# Approximate values from a learned model for possibly hypothetical materials (not first-principles results)

Q: What does ML-HSE06 + SOC give for the interface of Al<sub>0.9375</sub>Ga<sub>0.0625</sub>As<sub>0.625</sub>Sb<sub>0.375</sub> with InGaP (81.25% In) on InP(001) (remark: this method failed a lab check)?
A: The ΔE<sub>c</sub> (In<sub>0.8125</sub>Ga<sub>0.1875</sub>P relative to Al<sub>0.9375</sub>Ga<sub>0.0625</sub>As<sub>0.625</sub>Sb<sub>0.375</sub>) is -0.51 eV.

Task: estimate the ML-r²SCAN+rVV10 result for the 1L MoSSe (Se side down)/Au(111) interface.
Answer: work of adhesion W<sub>adh</sub> for rigid separation 0.63 J/m^2

Q: What does ML-r²SCAN+rVV10 give for a (001)-oriented Pa<sub>3</sub>BrO<sub>8</sub> surface [C2/m]?
A: The E<sub>vac</sub> − E<sub>VBM</sub> is 6.68 eV.

Q: What does ML-r2SCAN give for Zn<sub>2</sub>Au<sub>2</sub>La<sub>3</sub>Si<sub>4</sub> [Immm]?
A: The unscreened plasma frequency is 3.06 eV.